Estimates for ideal, clean interfaces

Calculations on a BP (110)/YNiBi (110) stack with ML-r2SCAN+rVV10 yield a separation work of 1.96 J m⁻².